{"formula": "MnCd2Hg3Ge3O12", "sg": "Cmcm", "xc": "ML-r2SCAN meta-GGA", "static k value": 12.1}
{"formula": "Mn7Hg2BO17", "sg": "P-1", "xc": "ML-r²SCAN+U and HSE06", "static k value": 12.8}
{"formula": "Y6Ge3Se8S4", "sg": "P21", "xc": "ML-r2SCAN meta-GGA", "static k value": 25.1}
{"formula": "Ca2CdTeO6", "sg": "P21/c", "xc": "ML-r2SCAN meta-GGA", "static k value": 15.1}